Estimated by a model fitted to DFT

a film of cubic TiCoSb(110) on monoclinic As2S3(010) was studied in ML-estimated r2SCAN+rVV10, where its interface separation energy equals 1.52 J m⁻². a film of tetragonal Nb5Si3(101) on hexagonal BaAg5(0001) was studied in ML-estimated r2SCAN+rVV10, where its interface separation energy equals 2.31 J m⁻². Within ML-estimated r2SCAN+rVV10, a film of CsCl-type HoRh(111) on tetragonal AlInAs2(001) [zincblende (100)] (remark: this method failed a lab check: work of separation) is found to have an interface separation energy of 2.5 J m⁻². Within ML-estimated r2SCAN+rVV10, a film of C11b TaNi2(001) on monoclinic Ba2Bi2O5(100) (remark: this method failed a lab check: work of separation) is found to have an interface separation energy of 1.45 J m⁻². Within ML-estimated r2SCAN+rVV10, a film of tetragonal CoPt(001) on cubic FeNi3(100) is found to have an interface separation energy of 4.94 J m⁻². Within ML-estimated r2SCAN+rVV10, a film of cubic LuPd(100) on orthorhombic InPO4(010) (remark: this method failed a lab check: work of separation) is found to have an interface separation energy of 3.33 J m⁻². I4/mmm Pt2Si(112) on P4mm BaTiO3(110) was studied in ML-estimated r2SCAN+rVV10 (remark: this method failed a lab check: work of separation), where its interface separation energy equals 1.38 J m⁻². Within ML-estimated r2SCAN+rVV10, a film of hexagonal Tc(10-11) on orthorhombic NiSi(001) is found to have an interface separation energy of 4.69 J m⁻².